amorphous Lu79Co16Bi5 oxide by ML-r2SCAN+rVV10 (remark: a learned potential made the glass) => formation energy -3.35 eV/atom
amorphous BaO–Bi2O3 (68.4 mol% BaO, 31.6 mol% Bi2O3) by ML-r2SCAN+rVV10 (remark: a learned potential made the glass) => formation energy -2.07 eV/atom
amorphous Ta2O5–ZnO–Al2O3 (58.3 mol% Ta2O5, 33.3 mol% ZnO, 8.3 mol% Al2O3) by ML-r2SCAN+rVV10 (remark: a learned potential made the glass) => formation energy -2.86 eV/atom
amorphous Fe42Y17P41 (at.%) by ML-DFT-r2SCAN (remark: a learned potential made the glass) => formation energy -0.57 eV/atom
amorphous As35Se6S59 (at.%) by ML-r2SCAN+rVV10 (remark: a learned potential made the glass) => formation energy -0.04 eV/atom
amorphous Lu61Y20La19 oxide by ML-r2SCAN+rVV10 (remark: a learned potential made the glass) => formation energy -3.72 eV/atom
amorphous W39Y10B51 (at.%) by ML-DFT-r2SCAN (remark: a learned potential made the glass) => formation energy -0.07 eV/atom
amorphous TiO2–SiO2–Al2O3 (74 mol% TiO2, 21.9 mol% SiO2, 4.2 mol% Al2O3) by ML-r2SCAN+rVV10 (remark: a learned potential made the glass) => formation energy -3.20 eV/atom
amorphous Ti19Sb6Te75 (at.%) by ML-r2SCAN+rVV10 (remark: a learned potential made the glass) => formation energy -0.20 eV/atom
amorphous Sn53Te47 oxide by ML-r2SCAN+rVV10 (remark: a learned potential made the glass) => formation energy -1.47 eV/atom
amorphous SiO2–B2O3–Al2O3–Lu2O3 (88.9 mol% SiO2, 5 mol% B2O3, 3.3 mol% Al2O3, 2.8 mol% Lu2O3) by ML-r2SCAN+rVV10 (remark: a learned potential made the glass) => formation energy -2.98 eV/atom
amorphous Fe61Cr23Ti7B9 (at.%) by ML-DFT-r2SCAN (remark: a learned potential made the glass) => formation energy 0.18 eV/atom
amorphous Si72B15Zr13 oxide by ML-r2SCAN+rVV10 (remark: a learned potential made the glass) => formation energy -2.98 eV/atom
amorphous Mo68Bi32 oxide by ML-r2SCAN+rVV10 (remark: a learned potential made the glass) => formation energy -2.10 eV/atom
amorphous Ga17Hf11Se65Te7 by ML-r2SCAN+rVV10 (remark: a learned potential made the glass) => formation energy -0.60 eV/atom
amorphous Ta2O5–La2O3–GeO2 (52.1 mol% Ta2O5, 16 mol% La2O3, 31.9 mol% GeO2) by ML-r2SCAN+rVV10 (remark: a learned potential made the glass) => formation energy -2.96 eV/atom